ML-r2SCAN+rVV10 gives K₂Sb₂TeS₃ [P1] a hole effective mass of 0.94 m_e.
ML-HSE06 predicts that CsCuCl₃ [C2/c] has a predicted band gap of 2.73 eV.